Fe₂Co₃PO₉ (P312) was studied in ML-r²SCAN+U, where its predicted band gap equals 1.8 eV.
Within ML-r²SCAN+rVV10, In2S5 (P-4c2) is found to have a predicted band gap of 1.4 eV.
Within ML-DFT (r2SCAN), intermetallic Nb₅Zr₂ (I4/mmm) is found to have a predicted band gap of 0.0 eV.
Within ML-DFT (r2SCAN), Zn10Ag8BiSe (Cmmm) is found to have a predicted band gap of 0.0 eV.